These calculated values have been blurred a little, so none is exact

| compound | space group | system | theory | remark | result |
|---|---|---|---|---|---|
| ZrO2 | - | Au_int carrying total charge +3, monoclinic | approximate r2SCAN | - | diffusion barrier (within the (1 0 0) plane) 3.88 eV |
| α-Al2O3 | - | H at an interstitial site immediately neighbouring the Ge_Al substitutional defect | approximate HSE06 | - | transition level above valence band (-1/-2) 5.66 eV |
| InGaZnO4 | P2/m | Li at a site normally held by Zn adjacent to a single Li atom replacing Zn, an ordered alloy | approximate HSE06 | the host may rearrange around Li_Zn–Li_Zn(+1); a lower state of Li_Zn–Li_Zn(+1) may be missing | binding energy (positive if they attract) (Li_Zn(0) + Li_Zn(+1) → Li_Zn–Li_Zn(+1)) 1.08 eV |
| hexagonal La2O3 | P-3m1 | Hf at a site normally held by La as a nearest neighbour of N occupying one O site | approximate HSE06 | - | binding energy associated with Hf_La(-1) + N_O(-1) → Hf_La–N_O(-2) 0.39 eV |
| c-Si | - | B substituting for Si with substitutional P on the Si site as its nearest neighbour | approximate HSE06 | - | neutral complex dissociation energy 1.15 eV |
| ZnS | F-43m | Co_i, q = +1, zinc-blende, unpaired electrons: 2 | approximate HSE06 | - | migration barrier (in all three dimensions) 0.94 eV |
| zinc-blende InP | - | substitutional Cd on the In site adjacent to C on the P sublattice | approximate HSE06 | C_P–Cd_In can rearrange into a lower defect | transition level above valence band (-1/-2) 0.62 eV |
| YOF | R-3m | N_i, q = -3, rhombohedral | approximate r2SCAN | In r2SCAN a form with the displaced host atom further from the guest, or the host further rearranged, lies up to 0.5 eV below the lowest compact form; In r2SCAN the search met a form with two or more host atoms on other elements' sites, 1.3 eV under the path's top | kinetic barrier to long-range diffusion (within the (0 0 1) plane) 1.63 eV |
| beta-Ga2O3 | - | Ge on Ga's site next to Ti on Ga's site | approximate HSE06 | - | binding energy when E_F lies at mid-gap -0.15 eV |
| SiC | - | Pd interstitial [+1], 3C, unpaired electrons: 1 | approximate r2SCAN | - | migration energy (in all three dimensions) 1.33 eV |
| monoclinic HfO2 | - | single Sc atom replacing Hf as a nearest neighbour of substitutional N on the O site | approximate HSE06 | - | transition level above valence band (+2/+1) 1.78 eV |
| zinc-blende GaAs | - | 1NN complex of a single Ga atom replacing As with interstitial Li | approximate HSE06 | - | binding energy for E_F pinned at the valence band's top 0.23 eV |